Surrogate-model predictions

ZrB12(100)/Rh2O3(100) stack by estimated r2SCAN+rVV10 (remark: this method failed a lab check: work of separation) => work of separation 3.95 J/m^2
LaMg2(100)/NaLuS2(10-14) stack by estimated r2SCAN+rVV10 (remark: this method failed a lab check: work of separation) => work of separation 0.74 J/m^2
Ce(001) deposited on PtSi(210) by estimated r2SCAN+rVV10 (remark: this method has passed no lab check, and failed one on pairs that react) => work of separation 3.33 J/m^2
Fm-3m HoAs(100) on C2/c NdB3O6(10-1) by estimated r2SCAN+rVV10 (remark: this method failed a lab check: work of separation) => work of separation 0.72 J/m^2
Mo2N(001)/NdMg2(110) stack by estimated r2SCAN+rVV10 => work of separation 2.53 J/m^2
Pbam Y4C5(010) on Im-3m K(100) by estimated r2SCAN+rVV10 => work of separation 0.79 J/m^2
TiSe2(0001)/K2PtCl6(111) stack by estimated r2SCAN+rVV10 (remark: this method failed a lab check: work of separation) => work of separation 0.26 J/m^2
Bi2Ir2O7(110)/VTc(110) stack by estimated r2SCAN+rVV10 => work of separation 3.66 J/m^2
Fm-3m KCl(100) on F-43m TbNiSb(100) by estimated r2SCAN+rVV10 => work of separation 0.73 J/m^2
RbLuS2(0001)/Si(111) stack by estimated r2SCAN+rVV10 => work of separation 0.45 J/m^2
ScPd3(100)/Cu2ZnSnS4(100) stack by estimated r2SCAN+rVV10 (remark: this method failed a lab check: work of separation) => work of separation 2.31 J/m^2
RbF(100)/Ba2HfS4(001) stack by estimated r2SCAN+rVV10 => work of separation 0.37 J/m^2
Zr2Se(010)/AuZn(100) stack by estimated r2SCAN+rVV10 => work of separation 2.69 J/m^2
Ti(0001)/RbH(110) stack by estimated r2SCAN+rVV10 (remark: this method failed a lab check: work of separation) => work of separation 1.3 J/m^2
F-43m ZnS(110) on Pnma Bi2S3(100) by estimated r2SCAN+rVV10 => work of separation 0.41 J/m^2
AlB2-type YSi2(10-11)/cubic PbTiO3(110) stack by estimated r2SCAN+rVV10 (remark: this method failed a lab check: work of separation) => work of separation 1.72 J/m^2
RuAl(110)/LaNi2(111) stack by estimated r2SCAN+rVV10 => work of separation 2.97 J/m^2
Ru7B3(10-10)/TlF3(101) stack by estimated r2SCAN+rVV10 (remark: this method failed a lab check: work of separation) => work of separation 2.62 J/m^2
Pnma IrGe(001) on P42/mnm MoO2(100) by estimated r2SCAN+rVV10 => work of separation 1.05 J/m^2
ZnGeP2(100)/Sr2ZnN2(001) stack by estimated r2SCAN+rVV10 => work of separation 1.35 J/m^2
MnAs(10-10)/ScPd3(111) stack by estimated r2SCAN+rVV10 => work of separation 2.28 J/m^2
MgB2(10-11)/NbIr3(100) stack by estimated r2SCAN+rVV10 => work of separation 4.24 J/m^2
P63/mmc MnSb(10-10) on Fm-3m ZrO2(110) by estimated r2SCAN+rVV10 (remark: this method failed a lab check: work of separation) => work of separation 0.7 J/m^2
Ta3Al2C(100)/rhombohedral Al2O3(01-12) stack by estimated r2SCAN+rVV10 (remark: this method failed a lab check: work of separation) => work of separation 1.93 J/m^2